Estimates for ideal, clean interfaces

[estimated r2SCAN+rVV10] Pna21 ZnSiN2(100) on P63mc GaN(10-10): work of separation = 3.97 J/m²
[estimated r2SCAN+rVV10] Sn(100)/NdS(100) interface: work of separation = 1.19 J/m²
[estimated r2SCAN+rVV10] LaH2(110)/Hf5Si3(10-11) interface: work of separation = 1.81 J/m²
[estimated r2SCAN+rVV10] K(100)/Mo2N(001) interface: work of separation = 0.79 J/m²
[estimated r2SCAN+rVV10] Be(0001)/B6P(0001) interface (remark: this method failed a lab check: work of separation): work of separation = 3.38 J/m²
[estimated r2SCAN+rVV10] Mn5Ge3(10-10)/AlInAs2(100) [zincblende (110)] interface (remark: this method failed a lab check: work of separation): work of separation = 1.46 J/m²
[estimated r2SCAN+rVV10] Ag(110)/Mo2N(101) interface: work of separation = 2.68 J/m²
[estimated r2SCAN+rVV10] CaCO3(10−14)–Ta(110) interface (remark: this method failed a lab check: a work of adhesion's change between two substrates): work of separation = 1 J/m²